About these data: all values are estimated by a machine-learned model of the named method and are neither calculated nor measured. Some random noise has been added.

Entry for the Zr0.8Sc0.2O1.9/Ge (001) heterointerface hosting Sn at a site normally held by Ge (remark: an idealized interface; a learned potential made the glass): ML-estimated r2SCAN meta-GGA interfacial segregation energy (energy at the preferred interface site, taking the semiconductor interior as zero) = -0.1 eV.
For an extra O atom between lattice sites at the junction of La and Si (001) (remark: an idealized interface), we find the ML-estimated r2SCAN meta-GGA segregation energy (final minus initial energy as the dopant leaves the semiconductor interior for the best interface site) to be about -2.75 eV.
The table lists the ML-estimated HSE06 hybrid DFT binding energy Eb (neutral defects, energy cost of separating the pair) for W_Al–Cd_Al in 2H-AlN as 1.85 eV.
Here the solute segregation energy (energy with the dopant at its preferred interface site less that with it in the semiconductor) for interstitial Na placed at the Pt (fcc)-on-Ge (110) interface (remark: an idealized interface) is given by ML-estimated r2SCAN meta-GGA as -1.5 eV.
The predicted solute segregation energy (energy with the dopant at its preferred interface site less that with it in the semiconductor) for Mg at a site normally held by Si at the buried interface of Mo3Si (A15)-covered Si (111) (remark: an idealized interface), using ML-estimated r2SCAN meta-GGA, is about -2.93 eV.
